Machine-learning estimates, not calculations

{"compound": "Au(111) [Fm-3m] deposited on HfIr3(110) [Pm-3m]", "method": "estimated r²SCAN+rVV10", "W_sep [J m⁻²]": 3.39}
{"compound": "LaNi2(100) [Fd-3m] deposited on ZnGa2Te4(100) [I-4]", "method": "estimated r²SCAN+rVV10", "remark": "this method failed a lab check: work of separation", "W_sep [J m⁻²]": 2.01}